Approximate values from a learned model for possibly hypothetical materials (not calculations):

With ML-r2SCAN with HSE06 band edges, we obtain for β-Ga₂O₃(-201) with a MgAu overlayer (remark: this method failed a lab check) an n-SBH of -0.12 eV.
Calculations on ScSb on 3C-SiC(001) with ML-r2SCAN with HSE06 band edges (remark: this method failed a lab check) yield an n-SBH of 0.36 eV.
With ML-r2SCAN with HSE06 band edges, we obtain for La3In on Si(001), with segregated H (remark: this method failed a lab check) an n-SBH of 0.12 eV.
With ML-r2SCAN with HSE06 band edges, we obtain for GaN(10-10) with an YSb overlayer (remark: this method failed a lab check) an n-SBH of 0.89 eV.
With ML-r2SCAN with HSE06 band edges, we obtain for YAu on 3C-SiC(110) (remark: this method failed a lab check) an n-SBH of 0.70 eV.
Calculations on c-BN(001) with a W₂B overlayer with ML-r2SCAN with HSE06 band edges (remark: this method failed a lab check) yield an n-SBH of 2.96 eV.
With ML-r2SCAN with HSE06 band edges, we obtain for InGaAs₂(110) with a V₄As₃ overlayer (remark: this method failed a lab check) an n-SBH of -0.01 eV.
Calculations on β-Ga₂O₃(100) with an YGa₂ overlayer with ML-r2SCAN with HSE06 band edges (remark: this method failed a lab check) yield an n-SBH of 0.02 eV.
Calculations on AlSb(110) with a NbGa₃ overlayer with ML-r2SCAN with HSE06 band edges (remark: this method failed a lab check) yield an n-SBH of 0.97 eV.
Calculations on ZnSe(110) with a LaPt₂ overlayer with ML-r2SCAN with HSE06 band edges (remark: this method failed a lab check) yield an n-SBH of 0.74 eV.
Calculations on CdSe(0001) with a TiPt₂ overlayer with ML-r2SCAN with HSE06 band edges (remark: this method failed a lab check) yield an n-SBH of -0.32 eV.
With ML-r2SCAN with HSE06 band edges, we obtain for β-Ga₂O₃(001) with a WIr overlayer (remark: this method failed a lab check) an n-SBH of 0.55 eV.
Calculations on AlGaN₂(0001) with a ScSi overlayer with ML-r2SCAN with HSE06 band edges (remark: this method failed a lab check) yield an n-SBH of 0.82 eV.
Calculations on ScIn3 on Si(001) with ML-r2SCAN with HSE06 band edges (remark: this method failed a lab check) yield an n-SBH of 0.11 eV.
Calculations on In₂AsP(001) with a V₃B₂ overlayer with ML-r2SCAN with HSE06 band edges (remark: this method failed a lab check) yield an n-SBH of 0.00 eV.
With ML-r2SCAN with HSE06 band edges, we obtain for diamond(111) with a ScNi overlayer (remark: this method failed a lab check) an n-SBH of 4.06 eV.
Calculations on ZnO(10-10) with a LaOs₂ overlayer with ML-r2SCAN with HSE06 band edges (remark: this method failed a lab check) yield an n-SBH of -0.25 eV.
Calculations on CaAl2 on O-terminated diamond(001) with ML-r2SCAN with HSE06 band edges (remark: this method failed a lab check) yield an n-SBH of 3.75 eV.
Calculations on Rh3Te2 on ZnO(000-1) with ML-r2SCAN with HSE06 band edges (remark: this method failed a lab check) yield an n-SBH of 1.18 eV.
With ML-r2SCAN with HSE06 band edges, we obtain for Ga₂AsP(110) with a ZrGa overlayer (remark: this method failed a lab check) an n-SBH of 0.95 eV.
With ML-r2SCAN with HSE06 band edges, we obtain for 4H-SiC(000-1) with a V₂C overlayer (remark: this method failed a lab check) an n-SBH of 1.47 eV.
Calculations on 3C-SiC(001) with a RhTe overlayer with ML-r2SCAN with HSE06 band edges (remark: this method failed a lab check) yield an n-SBH of 0.56 eV.
With ML-r2SCAN with HSE06 band edges, we obtain for ZnSe(001) with an YS overlayer (remark: this method failed a lab check) an n-SBH of 0.80 eV.
With ML-r2SCAN with HSE06 band edges, we obtain for AlP(001) with a Ni₂In₃ overlayer (remark: this method failed a lab check) an n-SBH of 0.82 eV.
With ML-r2SCAN with HSE06 band edges, we obtain for CdS(0001) with a Be₅Au overlayer (remark: this method failed a lab check) an n-SBH of -0.34 eV.
Calculations on Ge(111) with a Ta₂Co overlayer with ML-r2SCAN with HSE06 band edges (remark: this method failed a lab check) yield an n-SBH of 0.59 eV.
With ML-r2SCAN with HSE06 band edges, we obtain for SiGe(001) with an Y₅Ge₃ overlayer (remark: this method failed a lab check) an n-SBH of 0.33 eV.
Calculations on MoB on F-terminated diamond(110) with ML-r2SCAN with HSE06 band edges (remark: this method failed a lab check) yield an n-SBH of 1.05 eV.
Calculations on AlGaN₂(0001) with a ZrIr₂ overlayer with ML-r2SCAN with HSE06 band edges (remark: this method failed a lab check) yield an n-SBH of 1.60 eV.
With ML-r2SCAN with HSE06 band edges, we obtain for H-terminated diamond(111) with a Cr₃Si overlayer (remark: this method failed a lab check) an n-SBH of 4.81 eV.
With ML-r2SCAN with HSE06 band edges, we obtain for 3C-SiC(001) with a TiPt₈ overlayer (remark: this method failed a lab check) an n-SBH of 0.73 eV.
With ML-r2SCAN with HSE06 band edges, we obtain for ZnO(0001) with an ErPt₂ overlayer (remark: this method failed a lab check; 4f levels left out) an n-SBH of -0.53 eV.